Throughout this document, values are a machine-learned model's estimates of what the named functional would produce, not calculations or measurements. Some random noise has been added.

Density functional theory with surrogate DFT (r2SCAN) puts the segregation energy (minimum dopant energy over interface sites minus its energy within the semiconductor) for the Au/Ge(100) heterointerface hosting Ag at an interstitial site (remark: an idealized interface) at -2.3 eV.
For reference, the surrogate DFT (r2SCAN) segregation energy (negative when the best interface site is more stable than a site inside the semiconductor) for one C atom in an interstitial position sitting between the AuGa2 film and the SiGe(100) surface (remark: an idealized interface) is about -1.4 eV.
With the surrogate DFT (r2SCAN) functional, the dopant segregation energy (best interface site relative to the semiconductor interior, negative if the interface is preferred) for the H interstitial at the plane of contact between Nb3Pt and Si(100) (remark: an idealized interface) works out to -1.9 eV.
For an extra Ru atom between lattice sites at an interface site in the ScNiSi/Si(111) stack (remark: an idealized interface), the surrogate DFT (r2SCAN) dopant segregation energy is about -1.4 eV.
Note that the surrogate DFT (r2SCAN) minimum segregation energy (interface minus semiconductor interior, at the most favourable site) for a substitutional Al atom at the boundary between Si(100) and a film of Ca5Ge3 (remark: an idealized interface) is about -0.8 eV.
The segregation energy (minimum dopant energy over interface sites minus its energy within the semiconductor) that surrogate DFT (r2SCAN) assigns to an interface between a-Ta0.8Zr0.2O2.4 and SiGe3(001) containing one Ti atom in an interstitial position (remark: an idealized interface; a learned potential made the glass) is -3.1 eV.
With exchange and correlation described by surrogate DFT (r2SCAN), the segregation energy for an interstitial Co atom at the plane of contact between TiSi and SiGe(110) (remark: an idealized interface) is -2.9 eV.
Based on surrogate DFT (r2SCAN), the best-site segregation energy for the N interstitial at the SiGe(100) face beneath a layer of Ni2Si (Co2Si type) (remark: an idealized interface) is estimated at -2.5 eV.
We report the surrogate DFT (r2SCAN) segregation energy (best interface site versus semiconductor bulk, negative values favour pile-up) for the TaGe2/Ge(111) heterointerface hosting a single As atom replacing Ge (remark: an idealized interface) as -1.41 eV.
At the surrogate DFT (r2SCAN) level, the segregation energy (energy change on moving the dopant from inside the semiconductor to its most stable interface site) for interstitial W at an interface site in the TaGe2/Ge(110) stack (remark: an idealized interface) is about -3.57 eV.
Our surrogate DFT (r2SCAN) estimate of the interfacial segregation energy for the Cr interstitial at the interface of Si(110) with an overlayer of Nb (bcc) (remark: an idealized interface) is about -2.9 eV.
The surrogate DFT (r2SCAN) prediction for the segregation energy (minimum dopant energy over interface sites minus its energy within the semiconductor) of the W_i defect at the plane of contact between CoSi2 (fluorite type) and Ge(100) (remark: an idealized interface) is about -4.7 eV.
If you need the segregation energy per atom (most stable interface position minus a position inside the semiconductor) for N on a host lattice site placed at the a-ZrO1.71N0.19-on-SiGe3(001) interface (remark: an idealized interface; a learned potential made the glass), surrogate DFT (r2SCAN) gives -2.2 eV.
For one Ga atom in place of a host Si atom placed at the a-SnO2-on-Si(100) interface (remark: an idealized interface; a learned potential made the glass), the dopant segregation energy (best interface site relative to the semiconductor interior, negative if the interface is preferred) at the surrogate DFT (r2SCAN) level of theory is about 0.4 eV.
Note on the Ir/SiGe(110) interface with As occupying one Si site (remark: an idealized interface): minimum segregation energy (interface minus semiconductor interior, at the most favourable site) with surrogate DFT (r2SCAN) is -1.3 eV.
